Mg₂Ag₈Au (C2/m) by ML-r2SCAN -> plasmonic figure of merit −ε′/ε″ at 633 nm 5.18